Machine-learning estimates (not first-principles results)

With ML-r2SCAN meta-GGA, we obtain for triclinic V5Cr2Si9Pd12Ru12 [P1] an enthalpy of formation of -0.46 eV per atom.

With ML-r2SCAN meta-GGA, we obtain for amorphous YSi (atomic ratio Y:Si = 23:77) (remark: a learned potential made the glass; the modulus is about 15% above a fully relaxed glass's) a Young's modulus (Y) of 87 GPa.

With ML-r2SCAN+rVV10 with HSE06 band edges, we obtain for Hf(0001) on TeO2(101) (paratellurite structure) an electron barrier height of 1.63 eV.

Calculations on a Si_Ga center in monoclinic ScGa3N4 [Cm] with ML-HSE06 hybrid DFT (remark: further charges may be stable) yield a (+1/0) charge transition level above the VBM of 3.36 eV.

With an ML model of a dielectric-dependent hybrid + SOC, we obtain for KNbO3/Y0.5Bi0.5ScO3 on BiSc0.75In0.25O3(001) (remark: this method failed a lab check) a conduction band lineup (Y0.5Bi0.5ScO3 measured from KNbO3) of 1.92 eV.

With ML-r2SCAN meta-GGA, we obtain for the cubic MnCu4Zr (110) surface [F-43m] an E_vac − EF of 4.30 eV.

With ML-r2SCAN meta-GGA, we obtain for tetragonal CdBeSi2P4 [I-4] (at 300 kelvin) a κL (isotopically pure) of 20.4 W/m-K.

Calculations on the manganese–zirconium anti-site defect pair in hexagonal ZrMnSi [P-62m] (charge: 0) with ML-r2SCAN meta-GGA yield an antisite pair formation energy (nearby sites) of 2.11 eV.